Values estimated by a neural network for materials that may not exist (not calculations).

We ran ML-r²SCAN on the silver tin zirconium oxide AgSnZrO6 (C2/c) (300 K) and found that its median phonon mean free path for heat conduction is 25.0 nm.
When the iridium molybdenum oxide IrMoO5 (Cmc21) is calculated with ML-r²SCAN, the wavelength of the reflectance dip is 578 nm.
We ran ML-r²SCAN on Cr3FeIr4 (I4/mmm) and found that its transverse speed of sound is 3.06 km/s.
We ran ML-r²SCAN+U on KMnGeO4 (Pm) and found that its Young's modulus is 91 GPa.
We ran ML-r²SCAN on intermetallic CaScMgAg (P4mm) and found that its real permittivity ε′ at 633 nm is -6.0.
When UCl3·6H2O (P2/c) is calculated with ML-HSE, the estimated energy gap including spin-orbit interaction is 2.84 eV.
When Pb4SnTeS4 (R3m) is calculated with ML-r²SCAN+rVV10 shifted to the HSE06 gap, the zero-frequency electronic refractive index is 4.18.
We ran ML-r²SCAN+rVV10 on Ti4As3O (Fm-3m) and found that its plasmonic figure of merit −ε′/ε″ at 633 nm is 0.03.
We ran ML-r²SCAN shifted to the HSE06 gap on K2LiCr3FeH15 (P-3m1) and found that its zero-frequency electronic refractive index is 1.85.
When LaYTe3O12 (Amm2) is calculated with ML-r²SCAN, the energy separation between the two highest valence bands is 0.056 eV.
When the actinium beryllium nitride Ac3BeN3 (Cmce) is calculated with ML-r²SCAN, the mean atomic volume is 19.2 Å³ per atom.
We ran ML-r²SCAN on the lithium indium sulfide LiInS2 (Pna21) (300 K) and found that its κph with boundary scattering for 100 nm grains is 3.28 W/(m K).